- mercury titanate (P-1), Hg<sub>i</sub> migration, ion charge: 2, path: the easiest: ML-r2SCAN on a learned potential's paths migration barrier 0.4 eV
- ScGa3 (P63/mmc), Ga migration by the interstitial mechanism, path: the easiest: ML-r2SCAN on a learned potential's paths migration barrier 0.1 eV
- ThAg (Pm-3m), Ag migration by the interstitial mechanism, path: the easiest: ML-r2SCAN on a learned potential's paths migration barrier 0.2 eV
- Sr<sub>2</sub>In<sub>4</sub>As<sub>2</sub>PSe (P4mm), In<sub>i</sub> migration, ion charge: 3, path: the easiest: ML-r2SCAN on a learned potential's paths migration barrier 0.3 eV
- MgRhSi (Pnma), Rh<sub>i</sub> migration, path: the easiest: ML-r2SCAN on a learned potential's paths migration barrier 1.0 eV
- NaLiCdI<sub>4</sub> (Imma), lithium vacancy migration, ion charge: 1, path: the easiest: ML-HSE06 on a learned potential's paths migration barrier 0.3 eV
- CaFe (Fm-3m), iron vacancy migration, path: the easiest: ML-r2SCAN on a learned potential's paths migration barrier 1.0 eV
- MgCuO2 (No. 123), vacancy-mediated Mg self-diffusion, ion charge: 2, path: the easiest: ML-HSE06 on a learned potential's paths migration barrier 1.4 eV
- ZrTiMo (P4/nmm), Ti migration by the interstitial mechanism, path: the easiest: ML-r2SCAN on a learned potential's paths migration barrier 0.4 eV
- yttrium orthoferrite (Pnma), yttrium vacancy migration, ion charge: 3, path: the easiest: ML-HSE06 on a learned potential's paths migration barrier 3.2 eV
- Hf<sub>2</sub>InN (P6<sub>3</sub>/mmc), N<sub>i</sub> migration, path: the easiest: ML-r2SCAN on a learned potential's paths migration barrier 1.3 eV
- PdPtIrGa (F-43m), Ga<sub>i</sub> migration, path: the easiest: ML-r2SCAN on a learned potential's paths migration barrier 0.7 eV
- RaLa2O4 (Pnma), O migration by the interstitial mechanism, charge: -2, path: the easiest: ML-HSE06 on a learned potential's paths migration barrier 0.8 eV
- Ba<sub>3</sub>Y<sub>2</sub>Sc<sub>5</sub>Si (P1), scandium vacancy migration, path: the easiest: ML-r2SCAN on a learned potential's paths migration barrier 0.9 eV
- ordered GaSb<sub>0.25</sub>As<sub>0.75</sub> (P-43m), gallium vacancy migration, ion charge: 3, path: the easiest: ML-HSE06 on a learned potential's paths migration barrier 1.7 eV
- bismuth oxytelluride (I4/mmm), oxygen vacancy migration, ion charge: -2, path: the easiest: ML-r2SCAN on a learned potential's paths migration barrier 0.5 eV